These calculated values have been blurred a little, so none is exact

Formula	Space group	System	Theory	Remark	Result
bulk 2H-MoS2	-	nearest-neighbor pair of F replacing a S atom and F on the S site	approximate HSE06	-	transition level above valence band (0/-1) 0.95 eV
rutile GeO2	-	oxygen vacancy paired with interstitial hydrogen	approximate HSE06	the atom fills the vacancy; at or just beyond a band edge in HSE06	transition level above valence band (+1/-1) 3.93 eV
monoclinic HfO2	-	first-neighbour pair formed by the V_O defect and Al occupying one Hf site	approximate HSE06	-	0/-1 charge-state transition energy above the VBM 4.58 eV
zinc-blende SiGe	F-43m	Si monovacancy and the B_Si substitutional defect side by side, an ordered alloy	approximate HSE06	B_Si–v_Si can rearrange into a lower defect	energy of the 0/-1 transition above the valence band top 0.15 eV
α-quartz SiO2	-	S substituting for O and a single C atom replacing Si on neighbouring sites	approximate HSE06	C_Si–S_O can rearrange into a lower defect; the host may rearrange around C_Si–S_O(+2)	transition level above valence band (+2/+1) 1.23 eV
bixbyite Sc2O3	-	substitutional fluorine on the oxygen sublattice beside a fluorine atom occupying an oxygen site	approximate HSE06	-	(+2/0) level measured from the valence band maximum 5.16 eV
alpha-Al2O3	R-3c	Hf on Al's site next to Zr on Al's site	approximate HSE06	-	+2/+1 level relative to the VBM 5.67 eV
hexagonal BN	-	C at a site normally held by B with Al substituting for B as its nearest neighbour	approximate HSE06	-	thermodynamic charge transition level (+1/0) from the valence band 3.63 eV